Estimates, from a fitted model

Furthermore, BaPr2ZnO5 exhibits an ML-estimated relative permittivity of 24.1. Furthermore, K2 Mo3 O16 Te3 exhibits an ML-estimated thermal conductivity λ of 1.3 W/m·K. Furthermore, Sr3P2S8 exhibits an ML-estimated Vickers hardness of 3.4 GPa. Furthermore, Mn1 Mo1 V1 exhibits an ML-estimated elastic constant C12 of 103 GPa. Furthermore, Fe2.76Co0.24Ge exhibits an ML-estimated bulk modulus K of 165 GPa. Furthermore, Mg3Be3FeGe6P13 exhibits an ML-estimated longitudinal acoustic velocity of 6246 m/s. Furthermore, Ni0.35Cu0.65 exhibits an ML-estimated stiffness coefficient C11 of 210 GPa. Furthermore, Cs3 Ir2 O7 Tm1 (P6_3/mcm, hexagonal) exhibits an ML-estimated cell parameter c of 48.84 Å. Furthermore, Rb2I0.2Te0.8Br6 exhibits an ML-estimated band gap energy of 2.67 electronvolts. Furthermore, B5 Ba1 O9 Rb1 exhibits an ML-estimated band gap energy of 4.49 electronvolts. Furthermore, Cu1.92Zn0.98Ge0.1692Sb0.0108Si0.85Se4 exhibits an ML-estimated band gap energy of 2.00 electronvolts. Furthermore, Ge6 K1 Mn1 N6 Rb2 exhibits an ML-estimated highest Γ-point phonon frequency of 787 cm⁻¹. Furthermore, Cr0.25Fe0.75 exhibits an ML-estimated Debye characteristic temperature of 379 K. Furthermore, Na3DySb2 exhibits an ML-estimated thermal conductivity λ of 1.7 W/m·K. Furthermore, Bi3 I1 Sc2 Se7 exhibits an ML-estimated band gap energy of 0.67 electronvolts. Furthermore, Al1 Ho1 Sb1 exhibits an ML-estimated Debye characteristic temperature of 249 K.